Machine-learning estimates, not calculations

Se in place of one Si atom next to an extra, interstitial Na atom in 4H-SiC was studied in ML-HSE06, where its binding energy for Se_Si(+1) + Na_i(+1) → Se_Si–Na_i(+2) equals -0.19 eV.
The O_Ge substitutional defect paired with Ga at a site normally held by Ge at nearest-neighbour distance in Ge-I was studied in ML-predicted HSE06, where its binding energy associated with Ga_Ge(-1) + O_Ge(0) → Ga_Ge–O_Ge(-1) equals 0.73 eV.